formula & symmetry & case & theory & remark & result \\
\hline
platinic oxide (PtO$_2$) & R$\bar{3}$m & (0001)-oriented surface, from the bulk band edges & ML-HSE06 hybrid DFT & - & ionisation energy 8.62 eV \\
amorphous SiO2/HfO2 with an oxide layer of 75% B and 25% Gd & - & - & ML-r2SCAN meta-GGA & a learned potential made the glass; this method failed a lab check; the HfO2 is largely crystalline & change in threshold voltage -0.263 V \\
(101̄4) BiCl₆K₂Rb surface & #146 & - & ML-r2SCAN+rVV10 & - & ionisation energy 6.37 eV \\
AsCu$_3$S$_3$ & P$\bar{3}$1m & - & ML-r2SCAN meta-GGA & - & static dielectric constant ε$_0$ 18.1 \\
non-crystalline ZrSbS (atomic ratio Zr:Sb:S = 11:47:42) & - & - & ML-r2SCAN with HSE06's shift & a learned potential made the glass; this method failed a lab check & estimated Tauc-plot optical bandgap 0.79 eV \\
strontium tungsten oxide (SrWO$_4$) & I4$_1$/a & niobium-for-tungsten substitution & ML-r2SCAN with HSE06 band edges & further charges may be stable & E(0/1-) - E$_{VBM}$ 1.67 eV \\
AgMg (110)–MoB (110) interface & - & - & ML-r2SCAN+rVV10 & this method failed a lab check & interface separation energy 2.42 J m-2 \\
wolfram (W) & Im$\bar{3}$m & dilute Pd solute & ML-r2SCAN meta-GGA & - & dissolution energy from the elemental solute 1.48 eV \\